Estimated by a model fitted to DFT

Pt migration by the interstitial mechanism in InP (F-43m) (zinc-blende, charge 0) was studied in estimated HSE06, where its long-range migration barrier equals 0.7 eV.
Within estimated HSE06, Cd in place of one In atom next to a N atom occupying an O site in bixbyite In2O3 (remark: shallow levels aren't counted) is found to have a +2/+1 level relative to the VBM of 1.86 eV.